Surrogate-model predictions

| crystal | space group | system | theory | migration enthalpy [eV] |
|---|---|---|---|---|
| SiC | F-43m | vacancy-mediated Mg diffusion, 3C, on Si's site, paired with a vacancy of Si, charge -2 | surrogate r2SCAN | 4.02 |